Machine-learning estimates, not calculations

At the ML-estimated HSE06 level, a Cr_i interstitial beside Sc replacing a Hf atom in monoclinic HfO2 (remark: shallow levels aren't counted) shows a transition level above valence band (0/-1) of 4.06 eV.